About these data: all values are estimated by a machine-learned model of the named method and are neither calculated nor measured. Some random noise has been added.

Entry for the nearest-neighbour configuration of the V_Ca defect and Se occupying one F site in CaF2 (Fm-3m): ML-estimated HSE06 binding energy (drop in energy from two distant neutral defects to one neutral pair) = 4.3 eV.
Using ML-estimated r2SCAN+rVV10, we find that the impurity-modified work of separation for RuO2(101) (rutile structure) covered first with 7.5 atoms/nm² of N and then with Pt(001) (remark: this method has passed no lab check, and failed one on pairs that react) is 1.8 J/m².
Within the ML-estimated HSE06 approximation, the total binding energy (neutral cluster relative to all its separate neutral parts, positive if bound) for the vacancy-centred Te2MgV cluster in silicon takes the value 8.1 eV.
We report the ML-estimated r2SCAN+rVV10 relaxed film-substrate work of separation for Co(0001) on X1 oxyorthosilicate-type La2SiO5(100) with Ti at a coverage of 0.10 ML where the two meet (remark: this method failed a lab check: a work of adhesion's change between two substrates) as 1.66 J/m2.
Modelling the In(101)/δ-MoN-type MoN(0001) interface with 0.92 ML of S (remark: this method has passed no lab check, and failed one on pairs that react) with ML-estimated r2SCAN+rVV10, one finds that the work of separation (relaxed, with the impurity staying on whichever surface gives the lower energy) is 1.4 J/m2.
The ML-estimated HSE06 data give the pairwise binding energy for the Se_O substitutional defect in the first coordination shell of Cd on the Ge sublattice in quartz-type GeO2 (remark: all defects neutral) as 3.3 eV.
For a defect pair in Si with the Ga_Si substitutional defect next to a substitutional Ag atom (remark: all defects neutral), the ML-estimated HSE06 defect-pair binding energy is 0.4 eV.
[ML-estimated r2SCAN+rVV10] The relaxed work of separation (impurity left on the energetically preferred surface) for HfN(001) (rock salt structure) coated with NiAl(110), with 3.3e14 S atoms per square centimetre at the boundary (remark: this method has passed no lab check, and failed one on pairs that react) is 1.8 J/m2.
With ML-estimated r2SCAN+rVV10, the interfacial work of separation (both surfaces relaxed, impurity retained by the one that binds it more strongly) for the CuAu(101)/TiSi2(111) (C54 structure) junction incorporating 0.20 ML of Mg (remark: this method has passed no lab check, and failed one on pairs that react) is about 1.96 J/m².
For reference, the ML-estimated HSE06 defect-defect binding energy for zinc-blende ZnTe containing one Zr atom in place of a host Zn atom and Si at a site normally held by Zn as nearest neighbours (remark: all defects neutral) is 1.2 eV.
